Estimated by a model fitted to DFT

{"formula": "baddeleyite (ZrO2)", "case": "single Y atom replacing Zr paired with a single Ni interstitial at nearest-neighbour distance", "xc": "surrogate HSE06", "binding energy (positive if they attract) (between neutral defects) [eV]": 3.16}
{"formula": "4H-SiC", "sg": "P63mc", "case": "Ge_Si-Na_Si complex", "xc": "ML-predicted HSE06", "reaction energy gain for Ge_Si(0) + Na_Si(0) → Ge_Si–Na_Si(0) [eV]": -0.01}
{"formula": "hexagonal GaN", "case": "S occupying one N site adjacent to the N monovacancy", "xc": "ML-HSE06", "reaction energy gain for S_N(+1) + v_N(0) → S_N–v_N(+1) [eV]": 0.42}
{"formula": "monoclinic HfO2", "case": "complex of substitutional Al on the Hf sublattice and a Mn atom occupying a Hf site", "xc": "estimated HSE06", "binding energy (positive if they attract) (Al_Hf(-1) + Mn_Hf(0) → Al_Hf–Mn_Hf(-1)) [eV]": 0.27}
{"formula": "bixbyite In2O3", "case": "complex of fluorine on the oxygen site and a nickel atom at an interstitial site", "xc": "estimated HSE06", "binding energy (positive if they attract) (Fermi level at the conduction band's bottom) [eV]": 0.14}
{"formula": "2H-WSe2", "case": "Al on W's site next to Ti on W's site", "xc": "ML-estimated HSE06", "energy lowering upon pairing, Al_W(0) + Ti_W(0) → Al_W–Ti_W(0) [eV]": 0.34}
{"formula": "zinc-blende GaAs", "case": "first-neighbour pair formed by the La_Ga substitutional defect and Be substituting for Ga", "xc": "surrogate HSE06", "binding energy of the pair in charge state -1 [eV]": 0.21}
{"formula": "sapphire (Al2O3)", "case": "Mn_i defect adjacent to substitutional S on the O site", "xc": "estimated HSE06", "charge-conserving binding energy for S_O(+2) + Mn_i(+3) → S_O–Mn_i(+5) [eV]": -1.23}
{"formula": "quartz (SiO2)", "sg": "P3221", "case": "Na_i defect and Ba occupying one Si site side by side", "xc": "ML-estimated HSE06", "energy released by the reaction Ba_Si(-2) + Na_i(+1) → Ba_Si–Na_i(-1) [eV]": 2.71}
{"formula": "β-Ga2O3", "case": "C atom occupying an O site paired with N in place of one O atom", "xc": "estimated HSE06", "binding energy (positive if they attract) (C_O(+3) + N_O(0) → C_O–N_O(+3)) [eV]": 3.25}
{"formula": "zinc-blende ZnS", "case": "first-neighbour pair formed by a vacancy left by a missing S atom and the Ga-on-S substitution", "xc": "estimated HSE06", "energy gain upon Ga_S(-1) + v_S(+2) → Ga_S–v_S(+1) [eV]": 1.24}
{"formula": "crystalline InGaZnO4, with Ga and Zn ordered in rows", "case": "Ca_Zn-Ti_Ga pair", "xc": "surrogate HSE06", "binding energy for Ca_Zn(0) + Ti_Ga(+1) → Ca_Zn–Ti_Ga(+1) [eV]": 0.1}
{"formula": "Hf0.5Zr0.5O2 in hafnia's polar orthorhombic form, with Hf and Zr in alternate (001) planes", "case": "nearest-neighbor pair of Zn substituting for Zr and substitutional Sc on the Hf sublattice", "xc": "surrogate HSE06", "binding energy of the neutral pair [eV]": 0.8}
{"formula": "2H-WS2", "sg": "P63/mmc", "case": "single Se atom replacing S as a nearest neighbour of the H interstitial", "xc": "surrogate HSE06", "binding energy for E_F pinned at the valence band's top [eV]": 0.12}
{"formula": "germanium", "case": "Zn_Ge-Zn_Ge complex", "xc": "estimated HSE06", "binding energy for all-neutral constituents [eV]": -0.11}
{"formula": "silicon", "case": "one Fe atom in an interstitial position and a single Si interstitial on neighbouring sites", "xc": "surrogate HSE06", "binding energy (positive if they attract) (Fermi level at the valence band's top) [eV]": 0.1}